ML estimates for real and hypothetical materials (not simulated directly):

- MgBa4O5 (I222): ML-DFT-r2SCAN optical permittivity ε_opt 3.92